Estimated by a model fitted to DFT

{"compound": "Sc(0001) on Ca-ended CaTiO3(010) (orthorhombic perovskite structure)", "method": "ML-r2SCAN+rVV10", "remark": "this method failed a lab check: a work of adhesion's change between two substrates", "reversible work per unit area to separate the interface into two free surfaces [J/m^2]": 1.77}
{"compound": "3C-Ag(111)/tetragonal Rb2HgO2(001)", "method": "ML-r2SCAN+rVV10", "remark": "this method failed a lab check: work of separation", "work per unit area to separate the interface into two free surfaces [J/m^2]": 0.33}